Surrogate-model predictions (not first-principles results):

[ML-DFT-r2SCAN] Zn2PO4 (Imma), (110) surface: carbon adsorption energy calculated with the r²SCAN functional = 4.69 eV
[ML-DFT-r2SCAN] Sc4PdCuZn2 (R-3m): compression modulus = 95 GPa
[ML-r2SCAN, from the Fermi surface] MoCu3 (Fm-3m): mean plasma frequency = 5.57 eV
[ML-r2SCAN+rVV10] C:H glass (82 at.% C and 18 at.% H, ρ = 3.004 g/cm³) (remark: a learned potential made the glass): formation energy = 0.49 eV per atom
[ML-BEEF-vdW, on RPBE's structures] Pd7Si4Y3 (010) (C2/m): H adsorption energy (BEEF-vdW) = -0.45 eV
[ML-DD-r2SCANH with spin-orbit coupling] BaHfTlCu3Te5 (P1): predicted E_gap = 1.59 eV
[ML-r2SCAN+rVV10 with HSE06 band edges] CdMg2Se4Zn (I-42m), Li(Mg) (remark: further charges may be stable): transition level ε(0/-) measured from the VBM = 0.64 eV
[ML-r2SCAN+rVV10] film of hexagonal AuSn(10-11) on tetragonal CuAl2(110), fit 2 (remark: this method failed a lab check): work of separation = 2.06 J m-2